monoclinic Al2Ca2Si (C2/m, #12) | ML-r2SCAN | modulus of elasticity in shear 36 GPa
monoclinic Bi4Ca3P4Sb2Sr2Zn3 (Cm, #8) | ML-r2SCAN+rVV10 | effective mass (holes) 0.26 m₀
tetragonal Nb4NiZn (P4/mcc, #124) | ML-r2SCAN | compression modulus 183 GPa
glassy gallium-arsenic-tellurium (18 at.% Ga, 33 at.% As and 49 at.% Te) | ML-HSE06 (remark: a learned potential made the glass) | estimated electronic band gap ignoring tail states 1.5 eV
β-Ga2O3(001)–CrB interface | ML-r2SCAN with HSE06 band edges (remark: this method failed a lab check) | Schottky barrier to the conduction band 0.4 eV
hexagonal BPZr2(10-12) surface (P6_3/mmc, #194) | an ML model of the study of adsorption in HSE06+D4 (starting from r2SCAN's structures) | E_ads of CO (HSE06+D4) -2.8 eV
HgBe3O4 (C2) | ML-GW (G₀W₀@r2SCAN) | estimated band gap Eg 3.6 eV
amorphous SiO2/HfO2 with an oxide layer of 75% P and 25% Sc | ML-r2SCAN (remark: a learned potential made the glass; this method failed a lab check; the HfO2 is largely crystalline) | Vth change -0.39 V
MgSc6HgBi2Te12Se2 (P1) | ML-r2SCAN+rVV10 (remark: without LO-TO splitting) | ω_max(Γ) 266 1/cm
Rh impurity in Cu at T = 500 K | ML-r2SCAN | free energy of solute segregation to grain boundaries -0.1 eV
orthorhombic PtSn3Tc2 (Cmmm, #65) | ML-PBEsol | ρ(300 K) 35 μΩ-cm
tetragonal Hf4Rh3Zn (I4/mmm, #139) | ML-HSE06 | estimated band gap Eg 0.0 eV